Rough figures, taken from calculations and perturbed at random

## wurtzite BeO, complex of the O vacancy and a vacant O site
approximate HSE06 results
complex binding energy, v_O(-2) + v_O(0) → v_O–v_O(-2): 0.91 eV

## m-HfO2, Ta on the Hf sublattice as a nearest neighbour of a single C atom replacing O
approximate HSE06 results
remark: C_O–Ta_Hf(+7) may not be converged; the host may rearrange around C_O(+6); C_O(+6) may not be converged
binding energy when E_F lies at the host's own trapped hole's level: -2.26 eV

## w-AlN, first-neighbour pair formed by a vacancy on the N sublattice and Ge occupying one Al site
approximate HSE06 results
binding energy of the pair in charge state +1: 1.24 eV

## 4H-SiC, B_C substitution next to boron on the silicon site
approximate HSE06 results
binding energy evaluated at mid-gap: 0.07 eV

## monoclinic ZrO2, Ga atom occupying a Zr site next to substitutional La on the Zr sublattice
approximate HSE06 results
remark: the host may rearrange around Ga_Zr–La_Zr(+1); a lower state of Ga_Zr–La_Zr(+1) may be missing; the host may rearrange around Ga_Zr(+1)
energy lowering upon pairing, Ga_Zr(+1) + La_Zr(0) → Ga_Zr–La_Zr(+1): 1.74 eV

## alpha-quartz SiO2, Ge on the Si site beside B substituting for Si
approximate HSE06 results
binding energy of the complex formed via B_Si(-1) + Ge_Si(0) → B_Si–Ge_Si(-1): 0.11 eV

## rutile GeO2 (space group P42/mnm), V_O-H_i pair
approximate HSE06 results
remark: the atom fills the vacancy
neutral binding energy: 1.61 eV

## bixbyite In2O3, Ga on the In site next to a F_i interstitial
approximate HSE06 results
remark: Ga_In–F_i can rearrange into a lower defect; F_i can rearrange into a lower defect
binding energy (positive if they attract) (Ga_In(0) + F_i(0) → Ga_In–F_i(0)): 0.27 eV

## C (space group Fd-3m), P on C's site next to a vacancy of C
approximate HSE06 results
reaction energy gain for P_C(+1) + v_C(-2) → P_C–v_C(-1): 9.53 eV

## hexagonal La2O3, Al on La's site next to interstitial O
approximate HSE06 results
reaction energy gain for Al_La(0) + O_i(0) → Al_La–O_i(0): -0.38 eV

## zinc-blende GaAs, gallium on the arsenic site next to substitutional sulfur on the arsenic sublattice
approximate HSE06 results
neutral-state association energy: 1.42 eV

## wurtzite GaN (space group P63mc), As on the N sublattice directly beside an interstitial Ga atom
approximate HSE06 results
neutral complex dissociation energy: 0.54 eV